Estimates from a network trained on simulations for real and hypothetical materials (not first-principles results):

1. LaGa2Bi [P4/mmm], (101) surface: ML-r2SCAN electron work function 3.65 eV